Surrogate-model predictions

crystal, theory, remark, W_sep [J/m²]
tetragonal PrOI(001) with a cubic LaP(100) overlayer, estimated r²SCAN+rVV10, -, 0.35
cubic ScNiBi(110) with a chalcopyrite AgAlTe2(110) overlayer, estimated r²SCAN+rVV10, -, 1.53
γ-Ca2GeO4(100) with a trigonal SnSe2(0001) overlayer, estimated r²SCAN+rVV10, -, 0.39
rhombohedral KErS2(10-14) with a trigonal Ag2F(01-11) overlayer, estimated r²SCAN+rVV10, this method failed a lab check: work of separation, 0.9
cubic NiAl(110) with an orthorhombic PtGe2(110) overlayer, estimated r²SCAN+rVV10, -, 2.26
tetragonal TaO2(101) with a hexagonal Ti(0001) overlayer, estimated r²SCAN+rVV10, -, 3.71
tetragonal Si3Ge(110) [diamond structure (100)] with an α-Tl(10-10) overlayer, estimated r²SCAN+rVV10, this method failed a lab check: work of separation, 1.28
cubic Mg2Ge(111) with a B3 BeTe(111)B overlayer, estimated r²SCAN+rVV10, -, 0.9
W5Si3-type V5Si3(110) with a D03 LaMg3(111) overlayer, estimated r²SCAN+rVV10, -, 2.87
CrSi2-type NbGe2(0001) with a hexagonal WB2(0001) overlayer, estimated r²SCAN+rVV10, -, 5.27
Y(0001) on top of Ta2Si(112), estimated r²SCAN+rVV10, "this method has passed no lab check, and failed one on pairs that react", 3.17
Pm-3m Ti3AlC(100) on P4/mmm FeNi(100), estimated r²SCAN+rVV10, -, 3.73
Pt(001) on top of brookite-type TiO2(001), estimated r²SCAN+rVV10, this method failed a lab check: a work of adhesion's change between two substrates, 1.29
Cmcm TaB(010) on C2/m In2Si2O7(110), estimated r²SCAN+rVV10, this method failed a lab check: work of separation, 3.42
I4/mcm Cr5B3(101) on I-4 ZnAl2Se4(100), estimated r²SCAN+rVV10, this method failed a lab check: work of separation, 1.76
orthorhombic P2O5(100) with a tetragonal Hf3Si2(110) overlayer, estimated r²SCAN+rVV10, this method failed a lab check: work of separation, 1
Ag(001) on top of NaTaO3(010), estimated r²SCAN+rVV10, this method failed a lab check: a work of adhesion's change between two substrates, 0.57
orthorhombic AlTaO4(001) with a hexagonal MoC(10-10) overlayer, estimated r²SCAN+rVV10, this method failed a lab check: work of separation, 0.89
orthorhombic Pd3S(001) with a hexagonal ScB2(11-20) overlayer, estimated r²SCAN+rVV10, -, 3.53
hexagonal WN(0001) with a trigonal Ni2In3(01-11) overlayer, estimated r²SCAN+rVV10, -, 3.44
hexagonal BaAgP(0001) with a hexagonal Tm(0001) overlayer, estimated r²SCAN+rVV10, this method failed a lab check: work of separation, 1.26
cubic GaP(110) with a rhombohedral perovskite PrAlO3(01-12) overlayer, estimated r²SCAN+rVV10, -, 1.07
Pt3Sn(111) on top of Ta2O5(110), estimated r²SCAN+rVV10, this method failed a lab check: a work of adhesion's change between two substrates, 1.05
orthorhombic Cr3C2(001) with a hexagonal Mg(10-11) overlayer, estimated r²SCAN+rVV10, -, 2.6
Fd-3m ScNi2(111) on R-3 ZnTiO3(0001), estimated r²SCAN+rVV10, this method failed a lab check: work of separation, 3.78
orthorhombic Cr3C2(100) with a cubic Co2MnSi(110) overlayer, estimated r²SCAN+rVV10, -, 4.32
cubic RuAl(100) with a tetragonal Y2BiO2(103) overlayer, estimated r²SCAN+rVV10, -, 2.75
tetragonal AuI(001) with a trigonal TiSe2(0001) overlayer, estimated r²SCAN+rVV10, this method failed a lab check: work of separation, 0.25
orthorhombic Ag2SO4(011) with a trigonal Ta2C(01-11) overlayer, estimated r²SCAN+rVV10, this method failed a lab check: work of separation, 2.16
hexagonal MnTe(10-10) with a tetragonal Ga2Te5(100) overlayer, estimated r²SCAN+rVV10, -, 0.51
I4/mmm In(001) on R-3m RbSmO2(10-14), estimated r²SCAN+rVV10, this method failed a lab check: work of separation, 0.57
F-43m CuI(100) on Fm-3m SrF2(110), estimated r²SCAN+rVV10, -, 0.34